Surrogate-model predictions

4H-SiC, Zn_Si substitution beside gallium on the silicon site | ML-estimated HSE06 (remark: shallow levels aren't counted) | 0/-1 charge-state transition energy above the VBM 0.41 eV
o-HfO2 (Pca21), substitutional N on the O sublattice paired with an extra, interstitial Fe atom | estimated HSE06 | binding energy (positive if they attract) (Fermi level at the host's own trapped hole's level) -3.06 eV
diamond, Mg on C's site next to Sb on C's site | ML-HSE06 | binding energy (positive if they attract) (Mg_C(-2) + Sb_C(+1) → Mg_C–Sb_C(-1)) 2.48 eV